Properties predicted by machine learning (not first-principles results).

[ML-DFT-r2SCAN] Cu7Se10 (P-1): electrical resistivity times electron mean free path (ρ·λ) for transport along the best axis = 21.2 ×10⁻¹⁶ Ω m²
[ML-DFT-r2SCAN] PbNa₂F₆ (Immm, #71): atomisation energy per atom = 3.59 eV per atom